Task: estimate the ML-DFT (r2SCAN) result for the Th-Au-Sc compound Th2Au2Sc in P4/mbm.
Answer: tensile modulus 68 GPa

Q: What does ML-DFT (r2SCAN) give for V4SiN2S in P-6m2?
A: The DOS at E_F is 0.583 per eV per atom.

Task: estimate the ML-DFT (r2SCAN) result for Sc3Be2CrGa4Si2Pt15 in C2/m.
Answer: smallest intraband plasma frequency 1.73 eV

Task: estimate the ML-DFT (r2SCAN) result for a (01-12) slab of SrCs2GeS4 in P3221.
Answer: predicted forbidden gap width at the crystal surface 2.88 eV